Estimates for ideal, clean interfaces

CoAl(110)–KCl(110) interface
functional: surrogate r2SCAN+rVV10
remark: this method failed a lab check: a work of adhesion's change between two substrates
work of separation (WoS): 0.4 J m⁻²